crystal; symmetry; theory; result
NpScZnGa; F-43m; ML-r2SCAN; ε″ (interband, 1.5 eV) 27.0
LaPbF6; P-1; ML-r2SCAN; mdh* 7.5 m0